This document contains no calculations or measurements, only machine-learned estimates of what each named method would give. Some random noise has been added.

For a pair made of a Ni substitutional on Si and a S substitutional on Si (Ni(Si)–S(Si)) in zinc-blende Si0.5Ge0.5 (compositionally ordered alloy), the ML-estimated HSE06 E_bind (positive if bound) for neutral defects is about 2.1 eV.
This section concerns an extra Ag atom between lattice sites attached to a vacancy decorated with three C on adjacent substitutional sites in Ge, whose incremental binding energy (separate cluster and interstitial minus the combined complex, all neutral) in ML-estimated HSE06 is about 4.4 eV.
The ML-estimated HSE06 result for the binding energy E_b (energy cost of separating the pair) for neutral defects of B on Ge's site next to interstitial W in diamond-cubic Ge (Fd-3m) is 1.88 eV.
The table lists the ML-estimated HSE06 association energy (neutral defects, positive if bound) for Pd on Si's site next to Sb on Si's site in zinc-blende SiGe (F-43m, an ordered alloy) as 1.51 eV.
